Estimates, from a fitted model

# ML-estimated band gap [eV]; ML-estimated polycrystalline bulk modulus [gigapascals]; ML-estimated tensile modulus [gigapascals]; ML-estimated thermal conductivity [W/(m K)]; ML-estimated atomic volume [Å³]
tetragonal Rb₂TiAg₂Se₄ [P4₂/mcm, #132] is 1.9, 23.2, 31.2, 0.60, 28.5
Ba0.04Pb0.96O2 is 1.7, 136, 116, 7.6, 14.08
Ge₀.₉₈Se₀.₀₂O₂ is 4.7, 98, 143, 23, 11.79
cubic NaBeAs₀.₉₄N₀.₀₆ [F4̄3m, #216] is 1.5, 43.9, 75, 9, 18.64
Pb₀.₈₆Cu₀.₁₄Se is 0.57, 43.0, 48.0, 0.52, 27.3
La₂Mg₂Se₂O₃ is 3.3, 82, 119, 3.3, 18.25
GdCuH2ClO3 is 2.7, 62, 74, 3.1, 12.04
GaI0.07N0.93O is 3.3, 97, 123, 6.1, 13.51
Cs₂GeF₅Br is 5.4, 14.5, 16.8, 0.8, 23.0
Nd5As2O10Br is 3.6, 94, 106, 1.4, 16.11
CdSnSb₂ is 0.09, 47.9, 48.3, 3.4, 33.9
YbPSe₄ is 1.5, 33.7, 37.5, 1.5, 26.1
Mn₀.₃Ba₀.₇OAs₀.₀₄ is 2.0, 75, 90, 1.5, 18.48
CoP₄ (cobalt tetraphosphide) is 0.25, 138, 269, 19, 14.61
In₂Ag₂Ge₀.₉₇Si₀.₀₃S₆ is 2.3, 38.5, 45.0, 0.74, 22.9
MnI1.99F0.01O6 [P21] is 3.4, 31.0, 46.1, 1.4, 15.20
K₄Pt(PbBr₄)₃ is 2.0, 15.2, 18.6, 0.32, 33.7
Ag₂CdSnS₄ is 1.8, 51, 41.3, 1.0, 24.2
Ca₃Bi₂TeSe₉ is 1.0, 37.7, 45.8, 0.53, 27.4
BaS0.7Te0.3 is 3.3, 41.9, 59, 2.9, 35.4
CsAlS₂ is 4.7, 21.5, 25.2, 1.5, 29.9
Cs2Sn0.91In0.07I5.93 is 1.2, 10.4, 12.9, 0.40, 44.5
TlIO₄ (thallium(I) periodate) is 3.6, 32.5, 36.8, 1.1, 16.11
Pb₀.₆₂Sn₀.₃₈Te is 0.11, 41.0, 62, 1.8, 32.5
Ba₃Ho₂(PSe₄)₄ is 2.2, 29.4, 37.3, 0.73, 28.0
B₆S₀.₁₅Se₀.₈₅ is 3.4, 154, 358, 37, 9.42
Zn2BiAgS4 is 1.6, 53, 56, 0.65, 22.0
PrB2IO4 [P-1] is 4.1, 58, 73, 3.0, 15.57
Zn₂TeS₃ is 2.1, 47.7, 64, 1.5, 21.8
MgNiS₂ is 0.9, 71, 108, 4.6, 15.96
SbSeCl is 2.0, 25.5, 29.1, 1.1, 26.8
monoclinic Rb₂Se₅Si₂ [C2/c, #15] is 2.8, 14.8, 19.0, 0.9, 31.1